Estimates, from a fitted model

# ML-estimated resistivity [μΩ cm]; ML-estimated Debye θ [K]; ML-estimated formation energy [eV/atom]; ML-estimated highest zone-centre phonon frequency [cm⁻¹]; ML-estimated thermal conductivity [W/(cm K)]
BaDyGe 250, 210, -0.72, 170, 0.0132
AsCuLaO 340, 310, -2.0, 380, 0.0255
LuFe3Si2 170, 440, -0.52, 420, 0.084
In₄LiRh 20, 230, -0.36, 290, 0.381
Immm La3Ni4B4 75, 340, -0.43, 680, 0.126
B₂CErRh₂ 62, 350, -0.61, 1100, 0.197
AsIr 120, 290, -0.33, 270, 0.112
Si2Pd 37, 350, -0.33, 360, 0.295